At the ML-r2SCAN+rVV10 with HSE06 band edges level, YCuO₂ (101̄0) covered by WSe₂ (0001) shows an E_v(film) - E_v(substrate) of 0.66 eV.